RbIn(SeO4)2 (C2/m) by ML-r²SCAN -> effective mass of electrons 0.55 mₑ
Na7SbO6 (R3) by ML-r²SCAN -> effective mass of electrons 0.41 mₑ